Estimates, from a fitted model

Each compound, then its ML-estimated band gap [eV]
K0.08Cs0.92O2 = 1.98
Li0.59K0.41InSe2 = 2.50
V2Cu2S7 = 0.90
Ag2CaGeSe4 (#23) = 1.42
Ge2.7Si0.3Bi3O10.5 = 3.80
ZrHo2S5 = 1.54
K3ErI2.4Cl3.6 (P21/c) = 4.78
NdB2ClO4 (P4/mmm) = 5.99